# Predictions of a model fitted to DFT for known or invented materials (not first-principles results)

ML-DFT-r2SCAN run on bcc Mo, dilute Pd solute finished: heat of solution with respect to the pure elemental solute = 0.95 eV